orthorhombic Tb6Co3Cu6Sn12Pd2 in Amm2 / ML-DFT-r2SCAN / plasma frequency: 2.86 eV
cubic Ni20Zn3B6 in Fm-3m / ML-DFT-r2SCAN / plasma frequency: 2.72 eV
rhombohedral Ba7Sn3B3Ir11 in R3 / ML-DFT-r2SCAN / plasma frequency: 1.86 eV
La2CuGa7 in P-4m2 / ML-DFT-r2SCAN / plasma frequency: 3.19 eV
orthorhombic BaLaPdS3 in Cmcm / ML-r2SCAN+rVV10 / plasma frequency: 1.57 eV
MgIr2Zn5 in Pmm2 / ML-DFT-r2SCAN / plasma frequency: 5.04 eV
trigonal UCu2As2 in P-3m1 / ML-DFT-r2SCAN / plasma frequency: 1.88 eV
hexagonal SrCu4Si in P-6m2 / ML-DFT-r2SCAN / plasma frequency: 5.44 eV